Compound; Space group; System; Functional; Remark; Result
La2CrIr3Sn4; P-3; -; ML-r2SCAN; -; C33 160 GPa
RbMgBr3; P63/mmc; -; ML-r2SCAN+U+rVV10; -; effective mass of electrons along the crystallographic c axis 0.32 m_e
PtSn4; I4_1/a; -; ML-r2SCAN; -; electronic DOS at the Fermi energy 0.368 per eV per atom
AsGeSe(100); Pca2_1; from the bulk band edges; ML-r2SCAN; -; electron affinity χ 4.11 eV
Mg(0001) on GeO2(0001) (quartz structure); -; -; ML-r2SCAN+rVV10; -; equilibrium interface separation deq 2.07 Å
W3Ru4Ge; R-3m; -; ML-r2SCAN; -; lowest plasmon energy 19.6 eV
NaAg2Cl3; I4/mmm; -; ML-r2SCAN + spin-orbit coupling; -; r2SCAN+SOC band gap 1.88 eV
AgCuCdCS4; I-4; -; ML-HSE06+D3; -; estimated minimum direct band gap 2.33 eV
NiGaO; P4/nmm; -; ML-r2SCAN; -; ΘD 396 K
SrNi3; R-3m; -; ML-r2SCAN; -; spin polarization of the density of states at the Fermi level -52 %
Ta3P2; P4/mbm; -; ML-r2SCAN; -; solar absorptivity of the opaque material 38.5 %
amorphous Fe69Co17B14; -; -; ML-r2SCAN; a learned potential made the glass; mean coordination number 12.4
Ge7PbO16; I4_1/amd; -; ML-r2SCAN shifted to the HSE06 gap; -; real part of the complex refractive index at 589 nm 2.05
YPd2Ga5; Immm; -; ML-r2SCAN; -; ΘD 267 K
LiLaP4O12; C2/c; -; ML-r2SCAN; -; phonon free energy at 100 K 96.0 meV per atom
NiP3; Im-3; -; ML-r2SCAN; -; volume-normalized absorption cross section of a small nanosphere in water (400–700 nm) 9.2 μm²/μm³
Mo6AlSi; P-4m2; -; ML-r2SCAN; -; magnetic moment 0.000 μB per atom
Rb2BeGeCl6; R3m; -; ML-r2SCAN+rVV10 shifted to the HSE06 gap; -; optical birefringence at 589 nm 0.034
BaPd3Cu2; P4/mmm; -; ML-LDA; -; abs(P(EF)) 5.9 %
In3Fe6Sn13As2; P4/mmm; -; ML-r2SCAN; -; reflectivity for light of wavelength 450 nm 63.2 %
Na2CdCl4; Cmmm; -; ML-r2SCAN+rVV10; -; m*h,∥c 2.56 m_e
CsBi(CO3)2; C2/c; -; ML-r2SCAN shifted to the HSE06 gap + spin-orbit coupling; -; real part of the complex refractive index at 589 nm 1.79
KLiSmTaO5; P4/nmm; -; ML-r2SCAN; -; C66 46.4 GPa
La4PdGa12; Im-3m; -; ML-r2SCAN; -; reflectivity for light of wavelength 633 nm 66.7 %